Rough figures, taken from calculations and perturbed at random

4H-SiC (P63mc), Al_Si-Cl_C pair | approximate HSE06 | binding energy (positive if they attract) (Al_Si(-1) + Cl_C(+2) → Al_Si–Cl_C(+1)) 1.83 eV
zinc-blende ZnSe, V_Se-V_Zn complex | approximate HSE06 (remark: the host may rearrange around v_Se–v_Zn(+2)) | binding energy (positive if they attract) (v_Se(+2) + v_Zn(0) → v_Se–v_Zn(+2)) 0.99 eV
monoclinic HfO2 (P21/c), Mg on the Hf site paired with a Sr_Hf substitution | approximate HSE06 (remark: Mg_Hf–Sr_Hf(-4) may not be converged) | charge-conserving binding energy for Mg_Hf(-2) + Sr_Hf(-2) → Mg_Hf–Sr_Hf(-4) -0.91 eV
theta-Al2O3 (C2/m), 1NN complex of Ga occupying one Al site with the Mg-on-Al substitution | approximate HSE06 | complex binding energy for total charge -1 0.06 eV
β-Si3N4 (P63/m), single C atom replacing N in the first coordination shell of C at a site normally held by Si | approximate HSE06 | energy gain upon C_N(-1) + C_Si(-2) → C_N–C_Si(-3) 0.14 eV
HfZrO4 (Pc), vacancy left by a missing O atom directly beside N occupying one O site, an ordered alloy | approximate HSE06 (remark: a level of N_O–v_O may be missing) | stabilization energy of the pair in N_O(-1) + v_O(-1) → N_O–v_O(-2) 0.3 eV
wurtzite GaN (P63mc), cadmium in place of one gallium atom paired with a vacancy on the gallium site | approximate HSE06 (remark: Cd_Ga–v_Ga(0) can rearrange into a lower defect; the host may rearrange around Cd_Ga–v_Ga(0); Cd_Ga–v_Ga can rearrange into a lower defect) | binding energy (attraction positive) for Cd_Ga(-1) + v_Ga(+1) → Cd_Ga–v_Ga(0) 0.95 eV
zircon, ZrSiO4, complex of F occupying one O site and an empty Zr lattice site at nearest-neighbour separation | approximate HSE06 | charge-conserving binding energy for F_O(+1) + v_Zr(-2) → F_O–v_Zr(-1) 1.86 eV
cubic Sc2O3 (Ia-3), V_O vacancy beside a F atom occupying an O site | approximate HSE06 | fixed-charge binding energy for F_O(+1) + v_O(+1) → F_O–v_O(+2) -0.38 eV
zinc-blende GaAs, single B atom replacing Ga next to the N-on-As substitution | approximate HSE06 | binding energy (positive if they attract) (B_Ga(0) + N_As(0) → B_Ga–N_As(0)) -0.67 eV
anatase TiO2 (I41/amd), complex of F occupying one O site and Y substituting for Ti at nearest-neighbour separation | approximate HSE06 | stabilization energy of the pair in F_O(+1) + Y_Ti(0) → F_O–Y_Ti(+1) 1.02 eV
zinc-blende InP (F-43m), Sn_In-V_P complex | approximate HSE06 | binding energy of the pair in charge state +2 -0.05 eV
wurtzite ZnO (P63mc), first-neighbour pair formed by the F-on-O substitution and a single Sn atom replacing Zn | approximate HSE06 | binding energy of the pair in charge state +1 0.73 eV
diamond-cubic Ge (Fd-3m), B_Ge-Sn_Ge pair | approximate HSE06 | binding energy for E_F pinned at mid-gap 0.25 eV
zinc-blende CdTe, single I atom replacing Te and a vacancy left by a missing Cd atom side by side | approximate HSE06 | energy lowering upon pairing, I_Te(+1) + v_Cd(-2) → I_Te–v_Cd(-1) 0.95 eV
cubic Y2O3 (Ia-3), Hf_Y-V_O pair | approximate HSE06 | binding energy in the neutral charge state 0 eV
β-Ga2O3, one Li atom in place of a host Ga atom adjacent to one Zn atom in place of a host Ga atom | approximate HSE06 | association energy for Li_Ga(+1) + Zn_Ga(-1) → Li_Ga–Zn_Ga(0) 0.71 eV
molybdenite (MoS2) (P63/mmc), Se_S substitution next to a vacant sulfur site | approximate HSE06 | binding energy for Se_S(0) + v_S(0) → Se_S–v_S(0) -0.14 eV
rutile SnO2 (P42/mnm), complex of Al substituting for Sn and Sb on the Sn site | approximate HSE06 | binding energy (attraction positive) for Al_Sn(-1) + Sb_Sn(+1) → Al_Sn–Sb_Sn(0) 0.64 eV
alpha-quartz GeO2, P-on-Ge substitution paired with P on the Ge sublattice at nearest-neighbour distance | approximate HSE06 | binding energy of the pair in charge state +2 -1.46 eV
SiGe, ordered as zinc blende (the real alloy is random), V_Ge defect next to Sb occupying one Si site | approximate HSE06 (remark: Sb_Si–v_Ge(-2) can rearrange into a lower defect; Sb_Si–v_Ge can rearrange into a lower defect; v_Ge(-3) can rearrange into a lower defect) | binding energy (positive if they attract) (Sb_Si(+1) + v_Ge(-3) → Sb_Si–v_Ge(-2)) 1.61 eV
α-quartz SiO2, silicon vacancy beside a missing oxygen atom | approximate HSE06 (remark: v_O–v_Si(-4) may not be converged; v_Si(-4) may not be converged) | binding energy (positive if they attract) (v_O(0) + v_Si(-4) → v_O–v_Si(-4)) 1.16 eV
CuAu-I ordered InGaAs2 (P-4m2), single Si atom replacing In next to the S-on-As substitution, an ordered alloy | approximate HSE06 | binding energy (attraction positive) for S_As(+1) + Si_In(+1) → S_As–Si_In(+2) -0.94 eV
hexagonal La2O3, complex of substitutional Al on the La sublattice and Si replacing a La atom | approximate HSE06 | binding energy associated with Al_La(+1) + Si_La(+1) → Al_La–Si_La(+2) -0.44 eV
InGaZnO4 (P2/m), single In vacancy and one Sn atom in place of a host In atom on neighbouring sites, an ordered alloy | approximate HSE06 (remark: the host may rearrange around Sn_In–v_In(+1); the host may rearrange around v_In(0)) | binding energy of the complex formed via Sn_In(+1) + v_In(0) → Sn_In–v_In(+1) 0.07 eV
monoclinic ZrO2, N on O's site next to a vacancy of O | approximate HSE06 (remark: the host may rearrange around N_O–v_O(+7); N_O–v_O(+7) may not be converged) | binding energy for E_F pinned at the host's own trapped hole's level -1.24 eV
diamond cubic Si (Fd-3m), nearest-neighbor pair of a Li interstitial and a vacant Si site | approximate HSE06 (remark: the atom fills the vacancy) | binding energy of the neutral pair 1.83 eV
BN (F-43m), O on N's site next to a vacancy of B | approximate HSE06 | binding energy (attraction positive) for O_N(+1) + v_B(-2) → O_N–v_B(-1) 3.4 eV
zinc-blende GaP, complex of Cd in place of one Ga atom and a H_i interstitial | approximate HSE06 | binding energy for Cd_Ga(-1) + H_i(-1) → Cd_Ga–H_i(-2) -0.56 eV
hafnon, HfSiO4, La-on-Hf substitution immediately neighbouring the B-on-Si substitution | approximate HSE06 | binding energy of the 0 complex 1.39 eV
wurtzite AlN, substitutional Y on the Al sublattice beside Ga substituting for Al | approximate HSE06 | binding energy with the Fermi level at the valence band's top -0.01 eV
rock-salt MgO, first-neighbour pair formed by Ti on the Mg sublattice and a single H interstitial | approximate HSE06 | binding energy when E_F lies at the conduction band's bottom 0.99 eV